Estimates, from a fitted model

Assume the ML-estimated longitudinal sound velocity of Cs2In12Se19 is 2647 m/s.